Machine-learning estimates, not calculations

1. rutile O2Sn (No. 136), lithium-for-tin substitution complexed with a lanthanum-for-tin substitution (LiSn–LaSn): estimated HSE06 hybrid DFT Eb for La_Sn[-1] + Li_Sn[0] ⇌ (La_Sn-Li_Sn)[-1] (isolated defects minus complex) 1.72 eV